These notes report only estimates from a machine-learned model of what the named methods would give, not calculations or measurements. Some random noise has been added.

With exchange and correlation described by ML-r2SCAN, the relaxed interfacial work of separation for Pt(001)/SiO2(101) (α-cristobalite structure) with 3.3 atoms of Mn per square nanometre between film and substrate (remark: not checked against measurements) is 0.34 J/m².
Applied to Ga(010) bonded to MgF2(100) (rutile structure) with 1.1e15 atoms/cm² of C in between (remark: not checked against measurements), ML-r2SCAN gives the film-substrate work of separation (including relaxation, with the impurity remaining on the surface where it is more stable) as 0.04 J/m².
ML-r2SCAN+rVV10 predicts the work of separation (relaxed, with the impurity staying on whichever surface gives the lower energy) for YTaO4(-111) (M′-fergusonite structure) covered first with F at 0.94 monolayer coverage and then with Cd(0001) (remark: this method failed a lab check: a work of adhesion's change between two substrates) to be 1.2 J/m2.
In ML-r2SCAN+rVV10, the work of separation (relaxed, with the impurity staying on whichever surface gives the lower energy) associated with Cr(110)/ZrO2(111) (baddeleyite structure) with Mg at an areal density of 12.1 nm^-2 between film and substrate (remark: this method failed a lab check: a work of adhesion's change between two substrates) is 1.52 J/m2.
Next is Au(111) deposited over 10.4 H atoms per square nanometre on MoB(112) (α-MoB structure) (remark: this method has passed no lab check, and failed one on pairs that react), where ML-r2SCAN+rVV10 puts the relaxed separation energy per unit area at 1.3 J/m².
The entry for a film of Ag(001) on Ta-ended Ta2AlC(0001) (211 MAX structure) with 9.2 atoms/nm² of N at the interface (remark: not checked against measurements) records the ML-r2SCAN relaxed work of separation (cost per unit area of detaching the film, with the impurity on the more favourable face) as 1.2 J/m2.
We consider calcite-type CaCO3(10-14) covered first with 3/4 ML of O and then with Rh(111) (remark: this method failed a lab check: a work of adhesion's change between two substrates), for which the ML-r2SCAN+rVV10 relaxed work of adhesion is 0.5 J/m².
For Cu3Au(111) on rutile-type IrO2(101) with O at an areal density of 9.2 nm^-2 where the two meet (remark: this method has passed no lab check, and failed one on pairs that react), the relaxed interfacial work of separation at the ML-r2SCAN+rVV10 level of theory is 2.2 J/m².
Our ML-r2SCAN estimate of the work of separation (relaxed, with the impurity staying on whichever surface gives the lower energy) for the Rh(001)/4H-type SiC(10-10) interface after the addition of a sheet density of 8.6e14 O atoms per cm² (remark: not checked against measurements) is 2.0 J/m².
